Estimated by a model fitted to DFT

ZrHfO4 (Pc, monoclinic), P substituting for O adjacent to an O vacancy, an ordered alloy by ML-estimated HSE => pair binding energy ((P_O–V_O)^••••••• from P_O^••••• + V_O^••, energy cost of separating the pair) -0.47 eV
Si, substitutional In adjacent to substitutional Mg by ML-predicted HSE => pair binding energy ((In_Si–Mg_Si)^× from In_Si^× + Mg_Si^×, energy cost of separating the pair) 1.65 eV
monoclinic ZrO2, In substituting for Zr adjacent to Y substituting for Zr by ML-predicted HSE => pair binding energy (neutral pair from neutral constituents, energy cost of separating the pair) 1.16 eV
h-BN (P63/mmc, hexagonal), Ge substituting for B adjacent to an interstitial C atom by ML-predicted HSE => pair binding energy ((Ge_B–C_i)′′′ from Ge_B′ + C_i′′, energy cost of separating the pair) -0.02 eV
rhombohedral LaAlO3 (R-3c), Ti on Al's site next to W on La's site by ML-predicted HSE => pair binding energy ((Ti_Al–W_La)′′′ from Ti_Al^× + W_La′′ + e⁻, energy cost of separating the pair) 0.69 eV
wurtzite AlN (P63mc), Se on N's site next to Sn on Al's site by estimated HSE => pair binding energy (neutral pair from neutral constituents, energy cost of separating the pair) 2.16 eV
anatase TiO2 (I41/amd, tetragonal), Be substituting for Ti adjacent to a Ti vacancy by ML-predicted HSE => pair binding energy ((Be_Ti–V_Ti)^• from Be_Ti^• + V_Ti^×, energy cost of separating the pair) 1.13 eV
cubic Sc2O3, Na substituting for Sc adjacent to Ti substituting for Sc by ML-predicted HSE => pair binding energy ((Na_Sc–Ti_Sc)′′ from Na_Sc′′ + Ti_Sc^×, energy cost of separating the pair) 0.15 eV
α-quartz SiO2, P substituting for Si adjacent to an interstitial K atom by ML-HSE => pair binding energy ((P_Si–K_i)^•• from P_Si^• + K_i^•, energy cost of separating the pair) -1.16 eV
HfO2 (Pca21, orthorhombic), S substituting for O adjacent to Ti substituting for Hf by ML-estimated HSE => pair binding energy ((S_O–Ti_Hf)^•••••• from S_O^•••••• + Ti_Hf^×, energy cost of separating the pair) 1.49 eV
2H-MoS2, Na substituting for Mo adjacent to W substituting for Mo by ML-predicted HSE => pair binding energy ((Na_Mo–W_Mo)′′ from Na_Mo′′ + W_Mo^×, energy cost of separating the pair) 0.08 eV
4H-SiC (P63mc, hexagonal), antisite Si on the C sublattice adjacent to an interstitial K atom by surrogate HSE => pair binding energy ((Si_C–K_i)^•• from Si_C^• + K_i^•, energy cost of separating the pair) -0.03 eV
rutile GeO2 (P42/mnm, tetragonal), Ag substituting for Ge adjacent to an interstitial Be atom by surrogate HSE => pair binding energy (p-type limit, E_F = E_v, energy cost of separating the pair) 0.31 eV
alpha-Al2O3, Cl substituting for O adjacent to P substituting for Al by surrogate HSE => pair binding energy ((Cl_O–P_Al)′′′′′ from Cl_O′ + P_Al′′′′, energy cost of separating the pair) 2.82 eV
2H-WSe2 (P63/mmc, hexagonal), I substituting for Se adjacent to Mn substituting for W by ML-estimated HSE => pair binding energy (neutral pair from neutral constituents, energy cost of separating the pair) 1.08 eV
InP, As substituting for In adjacent to As substituting for P by ML-estimated HSE => pair binding energy ((As_In–As_P)^•• from As_In^•• + As_P^×, energy cost of separating the pair) 0.16 eV
bixbyite In2O3 (Ia-3), interstitial F next to interstitial O by ML-estimated HSE => pair binding energy ((F_i–O_i)^• from F_i^× + O_i^•, energy cost of separating the pair) 0.77 eV
beta-Ga2O3 (C2/m), La on Ga's site next to Si on Ga's site by ML-estimated HSE => pair binding energy (neutral pair from neutral constituents, energy cost of separating the pair) 0.16 eV
wurtzite BeO (P63mc, hexagonal), B substituting for Be adjacent to Ba substituting for Be by ML-predicted HSE => pair binding energy (neutral pair from neutral constituents, energy cost of separating the pair) 1.02 eV
ZnO, F substituting for O adjacent to N substituting for O by surrogate HSE => pair binding energy (E_F = E_v + E_g/2, energy cost of separating the pair) 0.45 eV
bixbyite Y2O3, Al substituting for Y adjacent to an interstitial Cl atom by estimated HSE => pair binding energy ((Al_Y–Cl_i)^× from Al_Y^× + Cl_i^×, energy cost of separating the pair) 0.82 eV
GaN, O substituting for N adjacent to Re substituting for Ga by ML-estimated HSE => pair binding energy ((O_N–Re_Ga)^× from O_N^• + Re_Ga′, energy cost of separating the pair) 0.91 eV
beta-Si3N4, In substituting for Si adjacent to P substituting for Si by ML-predicted HSE => pair binding energy (n-type limit, E_F = E_c, energy cost of separating the pair) -1.21 eV
ZnGaInO4 (P2/m, monoclinic), Al substituting for Ga adjacent to Sb substituting for In, an ordered alloy by estimated HSE => pair binding energy (n-type limit, E_F = E_c, energy cost of separating the pair) -0.01 eV